| formula | functional | remark | result |
|---|---|---|---|
| hexagonal SrAg5 (0001)/cubic SrO (100) interface | ML-r²SCAN+rVV10 with HSE06 band edges | this method failed a lab check | Schottky barrier height for electrons 2.03 eV |
| R-3m NaHF2(01-12) on F-43m BeS(111)A, fit 3 | ML-r²SCAN+rVV10 | this method failed a lab check | W_sep 0.88 J/m2 |